Estimates, from a fitted model

Columns: ML-estimated fundamental band gap [eV]; ML-estimated formation energy [eV atom⁻¹]; ML-estimated static dielectric constant
SrNdAgSe3 2.1 -1.71 14.7
LiLuV4O12 2.8 -2.63 11.1
Te0.03PbSe0.97 0.20 -0.50 279
CeIr0.03Te0.97O4 2.6 -2.48 15.2
NdAs2IO9 (Pbcm, No. 57) 4.3 -1.79 11.0
AgBr0.4Cl0.6 2.8 -0.59 11.4
Zn4.46GaHf0.54O7 3.3 -2.12 9.8
Mn7Sb10Cl8O18 2.9 -1.60 11.8
Mg2Si0.95Ge0.05 0.8 -0.23 20.8
Co4SnH9Cl3 2.7 -0.30 9.4
CaB5.96Ir0.04 1.3 -0.43 12.1
Mg7As6H4Se24 1.8 -0.54 10.2
Ni0.14Mn0.86Ga2Se4 2.3 -0.76 10.2
Al0.37Ga0.63As 1.9 -0.50 12.0
PAg(ClO4)2 4.2 -0.47 5.9
Ni1.87Zn0.13Mo3O8 1.7 -1.77 11.4
Ge0.2S0.2Pb0.8Se0.8 0.58 -0.45 99
Li0.66Zn0.34Ge1.8Ga0.2N3 3.5 -0.48 9.5
Tl2SiPbS4 2.2 -0.60 38.4
CsTi0.85W1.15O6 3.2 -2.61 25.0
Zn0.25Mg0.75Al2O4 7.4 -3.33 8.2
Ba3BiS4O 1.9 -1.90 20.7
La3GaCuTe7 1.0 -1.28 16.8
BaLiMg2Ga3O8 4.8 -2.61 11.4